compound, space group, theory, remark, result
NiPd8Al2, Immm, ML-DFT-r2SCAN, -, plasma frequency 3.71 eV
"PbTiO3/LaGaxSc1−xO3 (x = 0.25) heterostructure, pseudomorphic on K0.5Ag0.5Ta0.75Sb0.25O3(001)", -, an ML model of a dielectric-dependent hybrid + SOC, this method failed a lab check, electron barrier from the first layer into the second 2.97 eV
MgTiNiIr, Pnnn, ML-DFT-r2SCAN, -, formation energy -0.56 eV/atom
ScPd2Ga on ZnTe(001), -, ML-r²SCAN with HSE06 band edges, this method failed a lab check, electron barrier 0.91 eV